Provenance: each value below was estimated by a machine-learned model emulating the named method, and none was calculated or measured. Some random noise has been added.

Q: What is the estimated HSE06 pair dissociation energy (energy needed to split the neutral pair into isolated neutral defects) for S at an interstitial site next to a single Zr atom replacing Si in Si (Fd-3m)? A: 2.2 eV.
Property: neutral complex binding energy; system: a single F atom replacing O in the first coordination shell of the Nb interstitial in polar orthorhombic HfO2; estimated HSE06 value: -0.14 eV.
Applied to one Zr atom in an interstitial position added to the Mg4V cluster in germanium, estimated HSE06 gives the interstitial trapping energy (energy before capture minus energy after, neutral charge states throughout) as about 1.9 eV.
Property: complex binding energy (sum of the two neutral formation energies minus that of the neutral pair); system: an interstitial Na atom directly beside an extra S atom between lattice sites in anatase TiO2; estimated HSE06 value: 2.3 eV.
If you need the relaxed adhesion energy (work per area to split the interface, minimized over which surface keeps the impurity) for a film of Ta(110) on MoN(10-10) (δ-MoN structure) with O at 6.2 atoms per nm² at the interface (remark: not checked against measurements), estimated r2SCAN gives 1.72 J/m2.
The estimated HSE06 functional places the pair binding strength (energy by which the neutral pair lies below its separate neutral constituents) for the F_As substitutional defect with one Na atom in an interstitial position as its nearest neighbour in InGaAs2 (P-4m2) at 1.32 eV.
For an interstitial Sc atom at the interface of Y5Ge3 (Mn5Si3 type) on Si(111) (remark: an idealized interface), the segregation energy (best interface site versus semiconductor bulk, negative values favour pile-up) expected from estimated r2SCAN is -1.7 eV.
Based on estimated r2SCAN, the relaxed separation work for Al(001) in contact with ReB2(10-10) (rhenium diboride structure) across an interface containing Zr at a dose of 6.2e14 cm^-2 (remark: not checked against measurements) is estimated at 3.25 J/m2.
If you need the defect-pair binding energy for the S_i defect in the first coordination shell of one Hf atom in place of a host Ge atom in SiGe (F-43m) (remark: all defects neutral), estimated HSE06 gives 2.41 eV.
With exchange and correlation described by estimated r2SCAN, the work of adhesion (energy per area to part the interface into relaxed surfaces, leaving the impurity where the energy is lower) for Cd(0001) in contact with FeSi-type RhSi(001) across an interface containing 2.7e14 Mg atoms per square centimetre (remark: not checked against measurements) is about 1.5 J/m2.
Going by estimated r2SCAN, the interface segregation energy (lowest-energy interface site minus semiconductor bulk site) for the As-on-Ge substitution at the buried interface of Hf3Si2-covered Ge(111) (remark: an idealized interface) should be about -1.7 eV.
For a system consisting of Ba on the Ge sublattice with Ta occupying one Ge site as its nearest neighbour in germanium, the estimated HSE06 pair binding energy (neutral charge states, negative if unbound) is 2.56 eV.
[estimated r2SCAN+rVV10] The interfacial work of separation for the Ti(0001)-on-AlF3(10-10) (rhombohedral trifluoride structure) interface carrying F impurities at 4.2e14 cm⁻² (remark: this method failed a lab check: a work of adhesion's change between two substrates) is 1.1 J/m2.
The estimated r2SCAN number for the interfacial segregation energy (energy at the preferred interface site, taking the semiconductor interior as zero) of the Se-on-Si substitution where Os meets Si(001) (remark: an idealized interface) is -2.1 eV.
Question: For Nb substituting for Mo as a nearest neighbour of a single Zn atom replacing Mo in monolayer MoSe2, what is the binding energy (energy released when two neutral defects form a neutral pair) in estimated HSE06? Answer: about 0.6 eV.
